Formula & Functional & Remark & Result \\
\hline
GaAs₀.₉₃₇₅P₀.₀₆₂₅/Al₀.₈₁₂₅Ga₀.₁₈₇₅As₀.₁₈₇₅P₀.₈₁₂₅ heterojunction on GaAs(001) & ML-HSE06 + spin-orbit coupling & this method failed a lab check & conduction band offset of Al₀.₈₁₂₅Ga₀.₁₈₇₅As₀.₁₈₇₅P₀.₈₁₂₅ with respect to GaAs₀.₉₃₇₅P₀.₀₆₂₅ -0.21 eV \\
GaAs₀.₆₂₅P₀.₃₇₅/In₀.₂₅Al₀.₇₅As heterojunction on GaAs(110) & ML-HSE06 + spin-orbit coupling & this method failed a lab check & conduction band offset of In₀.₂₅Al₀.₇₅As with respect to GaAs₀.₆₂₅P₀.₃₇₅ -0.03 eV \\
Cd0.5625Mg0.4375S0.875Te0.125/Zn0.5625Cd0.4375Se0.9375Te0.0625 on InAs0.75Sb0.25(001) & ML-HSE06 + spin-orbit coupling & this method failed a lab check & conduction band offset of Zn₀.₅₆₂₅Cd₀.₄₃₇₅Se₀.₉₃₇₅Te₀.₀₆₂₅ with respect to Cd₀.₅₆₂₅Mg₀.₄₃₇₅S₀.₈₇₅Te₀.₁₂₅ -0.28 eV \\
GaP₀.₃₇₅Sb₀.₆₂₅/Al₀.₂₅Ga₀.₇₅As₀.₉₃₇₅P₀.₀₆₂₅ heterojunction on GaAs(001) & ML-HSE06 + spin-orbit coupling & this method failed a lab check & conduction band offset of Al₀.₂₅Ga₀.₇₅As₀.₉₃₇₅P₀.₀₆₂₅ with respect to GaP₀.₃₇₅Sb₀.₆₂₅ -0.06 eV \\
GaAs₀.₃₇₅P₀.₆₂₅/AlP heterojunction on GaAs(001) & ML-HSE06 + spin-orbit coupling & this method failed a lab check & conduction band offset of AlP with respect to GaAs₀.₃₇₅P₀.₆₂₅ -0.54 eV \\
GaAs/Hg₀.₄₃₇₅Zn₀.₅Mg₀.₀₆₂₅Se heterojunction on GaAs(001) & ML-HSE06 + spin-orbit coupling & this method failed a lab check & conduction band offset of Hg₀.₄₃₇₅Zn₀.₅Mg₀.₀₆₂₅Se with respect to GaAs -0.74 eV \\
In₀.₀₆₂₅Al₀.₅Ga₀.₄₃₇₅As/AlAs₀.₃₁₂₅P₀.₅Sb₀.₁₈₇₅ heterojunction on GaAs(001) & ML-HSE06 + spin-orbit coupling & this method failed a lab check & conduction band offset of AlAs₀.₃₁₂₅P₀.₅Sb₀.₁₈₇₅ with respect to In₀.₀₆₂₅Al₀.₅Ga₀.₄₃₇₅As -0.42 eV \\
Si0.5625Ge0.4375/Si0.96875Ge0.03125 on GaAs(001) & ML-HSE06 + spin-orbit coupling & this method failed a lab check & conduction band offset of Si₀.₉₆₈₇₅Ge₀.₀₃₁₂₅ with respect to Si₀.₅₆₂₅Ge₀.₄₃₇₅ -0.34 eV \\